Sn4P3 (R-3m); ML-DFT (r2SCAN); electrical resistivity at 300 K: 20.3 micro-ohm cm
(112) Ru2TiGe surface (I4/mmm); ML-DFT (r2SCAN); electron work function: 4.41 eV